Please note that all values here are machine-learned estimates of the indicated method's results, not actual calculations or measurements. Some random noise has been added.

Applied to the RuAl(110)/spinel-type MgAl2O4(001) stack with 1.0e15 O atoms per square centimetre between the layers (remark: this method failed a lab check: a work of adhesion's change between two substrates), estimated r2SCAN+rVV10 gives the relaxed work of separation as 1.0 J/m².
For the nearest-neighbour configuration of Ti substituting for Ge and the Cl_i defect in Ge (Fd-3m), the binding energy (drop in energy from two distant neutral defects to one neutral pair) at the estimated HSE06 level of theory is 1.1 eV.
The best-site segregation energy (interface minus semiconductor interior) obtained with estimated r2SCAN for an interface between Ni and Si(001) containing substitutional C (remark: an idealized interface) is -0.8 eV.
The estimated HSE06 value of the pairing energy (isolated neutral defects minus neutral pair, positive if bound) for the nearest-neighbour pair of substitutional La on the Y site and the Be_Y substitutional defect in bixbyite Y2O3 is 0.4 eV.
